Task: estimate the ML model of a dielectric-dependent hybrid + SOC result for β-Al0.25In0.25Ga1.5O3/β-Ga1.25Al0.75O3 (substrate: β-Al1.25Ga0.75O3(−201)) (remark: this method failed a lab check).
Answer: electron barrier from the first layer into the second 0.60 eV

Task: estimate the ML model of a dielectric-dependent hybrid + SOC result for BaTi0.75Sn0.25O3/SrTiO3 (substrate: BaTiO3(001)) (remark: this method failed a lab check).
Answer: electron barrier from the first layer into the second 0.16 eV

Q: What does an ML model of a dielectric-dependent hybrid + SOC give for Sr0.5Ba0.5HfO3/SrSnO3 (substrate: K0.5Na0.5Ta0.75Nb0.25O3(001)) (remark: this method failed a lab check)?
A: The electron barrier from the first layer into the second is -1.67 eV.

Q: What does an ML model of a dielectric-dependent hybrid + SOC give for Pb0.5Sr0.5HfO3/Pb0.5Sr0.5ZrO3 (substrate: LaScO3(001)) (remark: this method failed a lab check)?
A: The electron barrier from the first layer into the second is 0.08 eV.